Estimates for ideal, clean interfaces

hexagonal Tm(0001)/trigonal CaZn2As2(0001) interface / ML-estimated r2SCAN+rVV10 (remark: this method failed a lab check: work of separation) / work of separation (WoS) 2.27 J m-2
tetragonal CuMnAs(001)/cubic Au(100) interface / ML-estimated r2SCAN+rVV10 / work of separation (WoS) 3.1 J m-2